Output of a DFT surrogate for possibly hypothetical materials (not simulated directly).

MgZrF6 in Fm-3m was studied in ML-HSEsol, where its formation energy per atom equals -3.84 eV per atom.

Within ML-DFT (r2SCAN), ReOS in F-43m is found to have a formation energy per atom of -0.99 eV per atom.

Within ML-DFT (r2SCAN), Li2YHfN3 in R3m is found to have a formation energy per atom of -1.46 eV per atom.

Sr2ZnInGa2Pd4 in P4/mmm was studied in ML-DFT (r2SCAN), where its formation energy per atom equals -0.64 eV per atom.